Estimates for ideal, clean interfaces

- Pd5B2 (100) [C2/c]/LuRh2 (110) [Fd-3m] interface: ML-r2SCAN+rVV10 work of separation 3.81 J/m²
- Zr (10-10) [P63/mmc]/Nb2C (201) [Pnma] interface: ML-r2SCAN+rVV10 work of separation 4.72 J/m²